Properties predicted by machine learning:

| Crystal | Space group | Case | Theory | Remark | Result |
|---|---|---|---|---|---|
| zinc orthostannate (Zn2SnO4) | Imma | oxygen-site chlorine (Cl(O)) | ML-r2SCAN with HSE06 band edges | further charges may be stable | (+1/0) CTL above the VBM 2.78 eV |
| Na3Cs2SrTiNiAs4 | Pm | - | ML-r2SCAN+rVV10 | - | bulk modulus 28.3 GPa |
| MgSc3Al7Si10O36 | P21212 | - | ML-r2SCAN and HSE06 | - | ε_∞ 2.76 |
| GaN with a Ga0.8Sn0.2O1.6 overlayer | - | - | ML-r2SCAN with hybrid band edges | a learned potential made the glass; this method failed a lab check | conduction band step from GaN to Ga0.8Sn0.2O1.6 -0.37 eV |